Surrogate-model predictions

ML-predicted r2SCAN+rVV10 predicts that Bi₂In₄S₉ (100) (P2₁/m) deposited on NaLuS₂ (101̄4) (R3̄m) has a work of separation per unit area of 0.5 J m⁻².
ML-predicted r2SCAN+rVV10 gives PaN (111) (Fm3̄m) deposited on Na (100) (Im3̄m) a work of separation per unit area of 1 J m⁻².